Crystal  Space group  System  Method  Remark  Result
MgBe3TiBi3P3O18  P31c  -  ML-HSE06 hybrid DFT  -  estimated bandgap energy 4.26 eV
crystalline Co3Ti on Al2O3, interfacial oxygen 4.5 nm⁻²  -  -  ML-r2SCAN meta-GGA  a learned potential made the glass; this method failed a lab check  gate electrode EWF 4.63 eV
CrMoO3  R-3  -  ML-r²SCAN+U  without LO-TO splitting  maximum zone-center phonon frequency (no LO-TO splitting) 666 cm^-1
low-temperature Li3AsO4  -  N-on-O substitution  an ML model of the study of a defect (r²SCAN+rVV10, against HSE06's band edges)  further charges may be stable  defect formation energy E_f (EF at midgap, most favorable chemical potentials) 3.22 eV
LiAg11Au4  I4/mmm  (105) slab  ML-r2SCAN meta-GGA  -  specific surface energy 0.95 J m-2
Co3Cr4Al  Pmmm  -  ML-r2SCAN meta-GGA  -  bulk elastic modulus 153 GPa
Cr3Nb on SiO2  -  -  ML-r2SCAN meta-GGA  a learned potential made the glass; this method failed a lab check  gate electrode EWF 3.94 eV
Ti2O3(0001) on Sb2TeSe2(0001)  -  -  ML-r²SCAN+rVV10 with HSE06 band edges  this method failed a lab check  barrier height ΦBn -0.38 eV